Estimated by a model fitted to DFT

Ti6Ge5(011) (Ibam) grown on TaNi2(110) (I4/mmm)
functional: ML-r2SCAN+rVV10
interfacial work of separation: 3.6 J m⁻²

Pm-3m AuZn(110) on I4/mmm NbGa3(001)
functional: ML-r2SCAN+rVV10
interfacial work of separation: 2.6 J m⁻²

scandium dodecaboride (111) (Fm-3m) grown on beryllium oxide (0001)B (P6_3mc)
functional: ML-r2SCAN+rVV10
remark: this method failed a lab check: work of separation
interfacial work of separation: 3 J m⁻²

Ta4AlC3(0001) (P6_3/mmc) grown on indium monotelluride (100) (Fm-3m)
functional: ML-r2SCAN+rVV10
interfacial work of separation: 2.3 J m⁻²